Machine-learning estimates, not calculations

* Ti₃AlC(100)/V₂GaC(0001): estimated r²SCAN+rVV10 work of separation 4.61 J/m²
* TaC(110) with a Sr(111) overlayer: estimated r²SCAN+rVV10 (remark: this method has passed no lab check, and failed one on pairs that react) work of separation 2.77 J/m²
* Pm-3m MgPd(110) on P-3m1 Ag2BaS2(0001): estimated r²SCAN+rVV10 (remark: this method failed a lab check: work of separation) work of separation 1.25 J/m²
* MoB(112) with a Ni(111) overlayer: estimated r²SCAN+rVV10 (remark: this method has passed no lab check, and failed one on pairs that react) work of separation 4.46 J/m²
* Sr₃V₂O₈(0001)/SiO₂(101) (P4₁2₁2): estimated r²SCAN+rVV10 work of separation 2.32 J/m²
* Imma BaAg2(011) on P6/mmm VB2(10-12): estimated r²SCAN+rVV10 work of separation 2.01 J/m²
* MoSi₂(110)/ZrNi₃(0001): estimated r²SCAN+rVV10 work of separation 4.34 J/m²
* Pm-3n V3Si(100) on C2/m TiO(20-1): estimated r²SCAN+rVV10 work of separation 2.79 J/m²
* YPt₂(100)/Rb₂Se₃(010): estimated r²SCAN+rVV10 (remark: this method failed a lab check: work of separation) work of separation 1.49 J/m²
* In(110)/PrOI(001): estimated r²SCAN+rVV10 (remark: this method failed a lab check: work of separation) work of separation 0.22 J/m²
* P-3m1 TiTe2(0001) on Fm-3m Rh2P(111): estimated r²SCAN+rVV10 work of separation 1.46 J/m²
* hexagonal La(0001)/Sb(0001): estimated r²SCAN+rVV10 work of separation 1.36 J/m²